Estimates for ideal, clean interfaces

CoSn2(110)/body-centered cubic W(100) junction by ML-estimated r2SCAN+rVV10 => work of separation 4.1 J/m²
Im-3m Nb(110) on F-43m ScPtSb(100) by ML-estimated r2SCAN+rVV10 (remark: this method failed a lab check: work of separation) => work of separation 2.5 J/m²